Estimates, from a fitted model

# ML-estimated band gap [eV]; ML-estimated volume per atom [Å³ per atom]; ML-estimated characteristic Debye temperature [K]
Ca2NdTaO6 = 4.5 13.58 446
AgGa0.1In0.9Se2 = 1.3 26.9 171
Cs5SnP3 = 1.1 38.8 127
SmZn2Ag5S6 = 1.7 20.3 220
Ag3Ta2PSe11 = 1.3 24.7 156
SrMgO2 = 5.8 13.43 536
Nd0.96La0.04ZnAsO = 1.8 18.36 320
Cd2BiInS5 = 1.7 23.1 222